Rough figures, taken from calculations and perturbed at random.

Checked the approximate r2SCAN relative energy of the most stable configuration found at 4.37 Å separation (q = -1, closest pair set to zero) for a complex of Mg at the Al position and B at the Al position in wurtzite AlN (P6_3mc) and got about 0.2 eV.
Approximate r2SCAN relative energy of the most stable configuration found at 3.56 Å separation (q = +1, closest pair set to zero) for a complex of N on a lattice site and Ge on a lattice site in cubic diamond (C): 1.21 eV.
[approximate r2SCAN] The relative energy of the most stable configuration found at 3.62 Å separation (q = +1, closest pair set to zero) for C on Si's site next to F on O's site in α-quartz SiO2 (P3221) is about 2.2 eV.
With the approximate r2SCAN functional, the relative energy of the most stable configuration found at 4.98 Å separation (q = +1, closest pair set to zero) for In on Hf's site next to a vacancy of O in monoclinic HfO2 (P21/c) works out to 0.56 eV.
The approximate r2SCAN functional places the relative energy of the most stable configuration found at 3.73 Å separation (q = 0, closest pair set to zero) for a complex of S at the N position and Be at the Ga position in alpha-GaN at 0.8 eV.
At the approximate r2SCAN level, the relative energy of the most stable configuration found at 3.08 Å separation (q = 0, closest pair set to zero) for C on N's site next to Si on Al's site in wurtzite AlN (P63mc) is about 0.8 eV.
The entry for Hf on Zr's site next to a vacancy of O in monoclinic ZrO2 (P21/c) records the approximate r2SCAN relative energy of the most stable configuration found at 4.81 Å separation (q = +2, closest pair set to zero) as -0.14 eV.
Note on a complex of N at the O position and Mo at the In position in bixbyite In2O3 (Ia-3): relative energy of the most stable configuration found at 3.83 Å separation (q = +2, closest pair set to zero) with approximate r2SCAN is about 1.2 eV.
